Surrogate-model predictions

According to surrogate r2SCAN, In_Zn bound to a nearest-neighbour Zn vacancy [-1] in wurtzite ZnO has a diffusion barrier of 1.19 eV.
According to ML-predicted r2SCAN, Si interstitial with charge -2 in HfO2 (monoclinic) has a migration barrier of 1.96 eV.
According to ML-r2SCAN, the interstitial Hf atom with charge +2 in Ga2O3 (β-phase) has a migration barrier of 1.42 eV.
According to ML-predicted HSE06, Ca migration by the interstitial mechanism in Cu2O (Pn-3m) (cuprite, charge +2) has an activation energy for migration of 0.56 eV.
At the surrogate r2SCAN level, the Ag_Ge–V_Ge complex carrying total charge -2 in Ge (Fd-3m) (diamond-cubic) shows an activation energy for migration of 1.03 eV.
At the ML-HSE06 level, interstitial Cd in charge state +2 in C (Fd-3m) (diamond-cubic) shows a migration barrier of 3.17 eV.
According to ML-estimated r2SCAN, interstitial Mn diffusion in TiO2 (I41/amd) (anatase, charge +4) has a migration barrier of 1.26 eV.
According to ML-predicted r2SCAN, interstitially diffusing Mn in charge state +2 in hafnon, HfSiO4 has a migration barrier of 0.45 eV.